Properties predicted by machine learning for known or invented materials (not simulated directly).

## potassium chloride [#225]
ML-r2SCAN shifted to the HSE06 gap results
α_dir(589 nm): 0.0 per μm

## Y8AuGe5 [I-4]
ML-r²SCAN results
atomic volume: 25.0 Å^3/atom

## YNi₂ (111) on a NiO (100) substrate
ML-r2SCAN+rVV10 with HSE06 band edges results
remark: this method failed a lab check
ΦBp: 2.40 eV

## La2AgY7 [P-4m2]
ML-r²SCAN results
A^U: 0.40

## YPt₂Al₄ [#166]
ML-r²SCAN results
L* value: 74.9

## Ba2LuAuO4 [P4/mmm]
ML-r²SCAN results
heat capacity per unit mass at constant volume and 298 K: 0.242 J g⁻¹ K⁻¹

## ZnMn₂SnO₆ [#146]
ML-r²SCAN results
ε_ion: 9.8

## La4Ga3N10 [I4/mmm]
ML-r²SCAN results
LSPR quality factor −ε′/ε″ (λ = 633 nm): 0.03